At the ML-r2SCAN level, the Rb₅Hg₃F₁₂(303̄2) surface (#189) shows a γ_surf of 0.26 J m⁻². According to ML-r²SCAN+rVV10, the TmBi₂RhO₆(011̄2) surface (#155) has a γ_surf of 1.07 J m⁻². According to ML-PBEsol, the (100) surface of Sc3SnB (Pm-3m) has a γ_surf of 1.46 J m⁻². At the ML-r2SCAN level, the (210) surface of AuAlTe2 (P42/m) shows a γ_surf of 0.19 J m⁻². At the ML-r2SCAN level, the LuHfCN(213̄1) surface (#160) shows a γ_surf of 2.18 J m⁻². According to ML-r2SCAN, the (101) surface of Sc₇TiV₇O₂₈(SiO₄) (#42) has a γ_surf of 0.79 J m⁻². At the ML-r²SCAN+rVV10 level, the Nb₄Mn₃Fe(212) surface (#47) shows a γ_surf of 3.00 J m⁻². According to ML-r2SCAN, the FrMgGe₃RhSeS₅(001) surface (#9) has a γ_surf of 0.35 J m⁻². According to ML-r2SCAN, the YMn₄Si₂(010) surface (#65) has a γ_surf of 1.78 J m⁻². According to ML-r2SCAN, the LiCuBe₄(111) surface (#216) has a γ_surf of 2.07 J m⁻². At the ML-r2SCAN level, the SrNb₁₂Ag₂P₁₁(001) surface (#63) shows a γ_surf of 1.07 J m⁻². According to ML-r2SCAN, the Ti₃O₃N₂(110) surface (#36) has a γ_surf of 0.97 J m⁻². According to ML-r2SCAN, the (105) surface of Zr3TiO8 (I-42m) has a γ_surf of 1.43 J m⁻². At the ML-RPBE level, the CaMgSi₄(010) surface (#71) shows a γ_surf of 0.52 J m⁻². At the ML-r2SCAN level, the FeNi₇(116) surface (#139) shows a γ_surf of 2.38 J m⁻². At the ML-r2SCAN level, the TiNiB₄O₉(011) surface (#6) shows a γ_surf of 0.74 J m⁻².